Q: What does ML-r2SCAN give for a dilute solid solution of sulfur in alpha-tungsten?
A: The ΔH_sol (elemental solute reference) is 2.77 eV.

Task: estimate the ML-r2SCAN result for a neutral oxygen vacancy defect (Vac(O)) in orthorhombic rubidium ruthenate (Rb2RuO4) (Pnma, no. 62) (in the oxygen-rich limit).
Answer: formation enthalpy 2.13 eV

Q: What does ML-r2SCAN give for the (151) surface of Ge13S3 (Cmcm)?
A: The ionization potential is 4.89 eV.

Q: What does ML-r2SCAN give for tetragonal Sr2Pd7YAs3 (I-4m2, no. 119)?
A: The plasma energy is 2.97 eV.

Task: estimate the ML-r²SCAN+rVV10 result for the (11-20) surface of K6Zn2Ga2Te3S5 (P-62m).
Answer: surface energy σ 0.39 J/m²

Task: estimate the ML-r2SCAN result for trigonal VMoP2 (P-3m1, no. 164).
Answer: shear modulus 129 GPa

Task: estimate the ML-r2SCAN result for beta-MnTe2O5.
Answer: optical dielectric constant calculated with r2SCAN 4.47

Task: estimate the ML-r2SCAN result for the a-SiO2/a-HfO2 heterostructure with a ternary oxide interlayer of 75 cation% Ac and 25 cation% B (remark: a learned potential made the glass; this method failed a lab check; the HfO2 is largely crystalline).
Answer: ΔV_T -0.541 V

Q: What does ML-HSE06+SOC give for the In0.8125Ga0.1875As0.875Sb0.125–InxGa1−xAs (x = 0.875) heterointerface, (110) orientation, at the in-plane lattice constant of GaSb (remark: this method failed a lab check)?
A: The CBO (In0.875Ga0.125As − In0.8125Ga0.1875As0.875Sb0.125) is -0.05 eV.

Task: estimate the ML-r2SCAN result for a Ba3Hf electrode on Al2O3 (remark: a learned potential made the glass).
Answer: unrelaxed W_sep 2.52 J/m²

Q: What does ML-r2SCAN give for V dissolved in Pd at 500 K?
A: The segregation free energy at grain boundaries (ΔF_seg) is -0.10 eV.

Task: estimate the ML-HSE06 result for trigonal PrFe3(BO3)4 (P3m1, no. 156).
Answer: optical permittivity ε_opt 3.91